Surrogate-model predictions for known or invented materials.

Task: estimate the ML-r²SCAN shifted to the HSE06 gap result for MgSrW2O8 (space group P-1).
Answer: energy at which direct absorption first reaches 10 per micrometre 5.90 eV

Q: What does ML-r²SCAN shifted to the HSE06 gap give for LiYMo2O8 (space group P-1)?
A: The energy at which direct absorption first reaches 10 per micrometre is 5.21 eV.

Task: estimate the ML-r²SCAN shifted to the HSE06 gap result for Sr2Li3Pb4Cl15 (space group P4/mmm).
Answer: energy at which direct absorption first reaches 10 per micrometre 5.07 eV

Task: estimate the ML-r²SCAN shifted to the HSE06 gap result for ZnSbP (space group I212121).
Answer: energy at which direct absorption first reaches 10 per micrometre 1.90 eV

Task: estimate the ML-r²SCAN+rVV10 shifted to the HSE06 gap result for C4H14Br2NO8Sm (space group P21).
Answer: energy at which direct absorption first reaches 10 per micrometre 6.26 eV

Task: estimate the ML-r²SCAN shifted to the HSE06 gap result for Na2SiGe4N7 (space group P-1).
Answer: energy at which direct absorption first reaches 10 per micrometre 4.43 eV

Q: What does ML-r²SCAN+rVV10 shifted to the HSE06 gap give for C18H26Mo4N6O14 (space group P-1)?
A: The energy at which direct absorption first reaches 10 per micrometre is 4.30 eV.

Task: estimate the ML-r²SCAN+rVV10 shifted to the HSE06 gap result for C13H13BrN2O2 (space group P21/c).
Answer: energy at which direct absorption first reaches 10 per micrometre 3.80 eV

Task: estimate the ML-r²SCAN+rVV10 shifted to the HSE06 gap result for CsHoCdSe3 (space group Cmcm).
Answer: energy at which direct absorption first reaches 10 per micrometre 3.68 eV

Task: estimate the ML-r²SCAN+rVV10 shifted to the HSE06 gap result for LiLuCl4 (space group P2/c).
Answer: energy at which direct absorption first reaches 10 per micrometre 6.80 eV

Q: What does ML-r²SCAN shifted to the HSE06 gap give for RbBiBe2F8 (space group R32)?
A: The energy at which direct absorption first reaches 10 per micrometre is 7.05 eV.

Q: What does ML-r²SCAN shifted to the HSE06 gap give for KTiAgO3 (space group P21/m)?
A: The energy at which direct absorption first reaches 10 per micrometre is 4.24 eV.

Q: What does ML-r²SCAN+rVV10 shifted to the HSE06 gap give for CdZn4Se5 (space group R3m)?
A: The energy at which direct absorption first reaches 10 per micrometre is 3.50 eV.

Task: estimate the ML-r²SCAN+rVV10 shifted to the HSE06 gap result for RbTlSrCl6 (space group P312).
Answer: energy at which direct absorption first reaches 10 per micrometre 4.18 eV

Q: What does ML-r²SCAN+rVV10 shifted to the HSE06 gap give for MoS2Cl2 (space group C2/m)?
A: The energy at which direct absorption first reaches 10 per micrometre is 2.98 eV.

Task: estimate the ML-r²SCAN shifted to the HSE06 gap result for Na4ZnTeO6 (space group C2).
Answer: energy at which direct absorption first reaches 10 per micrometre 5.42 eV

Q: What does ML-r²SCAN+rVV10 shifted to the HSE06 gap give for Mg5TeSe4 (space group P3m1)?
A: The energy at which direct absorption first reaches 10 per micrometre is 4.73 eV.

Task: estimate the ML-r²SCAN shifted to the HSE06 gap result for K2Na2Y4Ta2O13 (space group C2/c).
Answer: energy at which direct absorption first reaches 10 per micrometre 6.44 eV

Task: estimate the ML-r²SCAN+rVV10 shifted to the HSE06 gap result for Sn2TeSe (space group P21).
Answer: energy at which direct absorption first reaches 10 per micrometre 1.41 eV

Q: What does ML-r²SCAN+U shifted to the HSE06 gap give for HfV5Ga6O20 (space group P1)?
A: The energy at which direct absorption first reaches 10 per micrometre is 2.57 eV.

Task: estimate the ML-r²SCAN+rVV10 shifted to the HSE06 gap result for PaFS2 (space group Pcc2).
Answer: energy at which direct absorption first reaches 10 per micrometre 2.33 eV

Task: estimate the ML-r²SCAN shifted to the HSE06 gap result for K2Si4O9 (space group P-1).
Answer: energy at which direct absorption first reaches 10 per micrometre 8.52 eV

Task: estimate the ML-r²SCAN shifted to the HSE06 gap + spin-orbit coupling result for K2HgTe (space group Fm-3m).
Answer: energy at which direct absorption first reaches 10 per micrometre 2.08 eV

Task: estimate the ML-r²SCAN+rVV10 shifted to the HSE06 gap result for C5H9BrO6S (space group P-1).
Answer: energy at which direct absorption first reaches 10 per micrometre 5.66 eV

Task: estimate the ML-r²SCAN shifted to the HSE06 gap result for BaNaGe2O6 (space group C2/c).
Answer: energy at which direct absorption first reaches 10 per micrometre 2.84 eV

Q: What does ML-r²SCAN+U shifted to the HSE06 gap give for Li4CrPO6 (space group C2)?
A: The energy at which direct absorption first reaches 10 per micrometre is 6.00 eV.

Task: estimate the ML-r²SCAN shifted to the HSE06 gap result for K2Li4PuNpO8 (space group Cm).
Answer: energy at which direct absorption first reaches 10 per micrometre 4.81 eV

Task: estimate the ML-r²SCAN shifted to the HSE06 gap result for Ga4GeS4 (space group Pa-3).
Answer: energy at which direct absorption first reaches 10 per micrometre 3.52 eV

Q: What does ML-r²SCAN+rVV10 shifted to the HSE06 gap give for HgC10N2H8Br2 (space group Cmmm)?
A: The energy at which direct absorption first reaches 10 per micrometre is 3.75 eV.

Task: estimate the ML-r²SCAN shifted to the HSE06 gap result for TiZrCo2Sb2 (space group Pm).
Answer: energy at which direct absorption first reaches 10 per micrometre 2.21 eV

Q: What does ML-r²SCAN+rVV10 shifted to the HSE06 gap give for K3LiPa2Te6 (space group C2/m)?
A: The energy at which direct absorption first reaches 10 per micrometre is 3.73 eV.

Task: estimate the ML-r²SCAN+rVV10 shifted to the HSE06 gap result for C13H19BrO (space group Cc).
Answer: energy at which direct absorption first reaches 10 per micrometre 5.30 eV